Surrogate-model predictions

ML-predicted r2SCAN+rVV10 predicts that Ni(001) on CaO(001) (rock salt structure) (remark: this method failed a lab check: a work of adhesion's change between two substrates) has a work of separation of 1.3 J/m².
ML-predicted r2SCAN+rVV10 predicts that fcc Rh(111) deposited on L21 Co2FeAl(111) has a work of separation of 4.8 J/m².
ML-predicted r2SCAN+rVV10 gives cubic RbCl(110) deposited on tetragonal BaSrTi2O6(100) [perovskite (110)] a work of separation of 0.5 J/m².
ML-predicted r2SCAN+rVV10 gives I4/mmm WSi2(001) on P213 PdGa(100) a work of separation of 2.6 J/m².
ML-predicted r2SCAN+rVV10 gives Fm-3m YB12(110) on Pm-3m RuAl(110) a work of separation of 4.7 J/m².
ML-predicted r2SCAN+rVV10 predicts that trigonal Ti6O(10-10) deposited on tetragonal MnIr(101) has a work of separation of 4.2 J/m².
ML-predicted r2SCAN+rVV10 gives I4/mcm Ta2Ni(110) on P63/mmc PdTe(10-10) a work of separation of 3.3 J/m².
ML-predicted r2SCAN+rVV10 gives rhombohedral MoB2(10-14) deposited on orthorhombic Pd3S(111) a work of separation of 3.3 J/m².
ML-predicted r2SCAN+rVV10 gives Cmcm ScSi(001) on Pnma TiSi(001) a work of separation of 2.1 J/m².
ML-predicted r2SCAN+rVV10 gives WC-type MoP(0001) deposited on monoclinic BiO2(100) (remark: this method failed a lab check: work of separation) a work of separation of 3.7 J/m².
ML-predicted r2SCAN+rVV10 gives cubic LaNi2(100) deposited on cubic Si(100) (remark: this method failed a lab check: work of separation) a work of separation of 3.1 J/m².
ML-predicted r2SCAN+rVV10 predicts that B2 TiTc(111) deposited on hexagonal Nb4AlC3(0001) has a work of separation of 4.6 J/m².
ML-predicted r2SCAN+rVV10 predicts that tetragonal MgSiAs2(100) deposited on rocksaline MgMoN2(10-10) has a work of separation of 1.8 J/m².
ML-predicted r2SCAN+rVV10 predicts that Ba(110) deposited on ZnO(10−10) (wurtzite type) (remark: this method failed a lab check: a work of adhesion's change between two substrates) has a work of separation of 1.5 J/m².
ML-predicted r2SCAN+rVV10 predicts that rhombohedral NiCl2(0001) deposited on β-PbF2(111) has a work of separation of 0.3 J/m².
ML-predicted r2SCAN+rVV10 predicts that cubic BaNbO3(110) deposited on cubic NaF(100) (remark: this method failed a lab check: work of separation) has a work of separation of 0.6 J/m².
ML-predicted r2SCAN+rVV10 gives tetragonal Y2BiO2(101) deposited on cubic ZrMo2(110) a work of separation of 2.4 J/m².
ML-predicted r2SCAN+rVV10 predicts that cubic LaPd3(111) deposited on cubic LaNi2(111) has a work of separation of 2.3 J/m².
ML-predicted r2SCAN+rVV10 gives rhombohedral MoS2(0001) deposited on cubic CdS(111)A a work of separation of 0.3 J/m².
ML-predicted r2SCAN+rVV10 gives I4/mmm Sr4As2O(001) on Imm2 SrSi6N8(100) a work of separation of 2 J/m².
ML-predicted r2SCAN+rVV10 predicts that cubic BaSnO3(110) deposited on cubic CsF(100) has a work of separation of 0.5 J/m².
ML-predicted r2SCAN+rVV10 predicts that orthorhombic Cr3C2(101) deposited on cubic AlAs(110) (remark: this method failed a lab check: work of separation) has a work of separation of 2.3 J/m².
ML-predicted r2SCAN+rVV10 predicts that orthorhombic AuSn4(010) deposited on hexagonal Pt2Si3(0001) has a work of separation of 1.6 J/m².
ML-predicted r2SCAN+rVV10 gives face-centered cubic Ag(100) deposited on hexagonal WN(10-10) a work of separation of 1.4 J/m².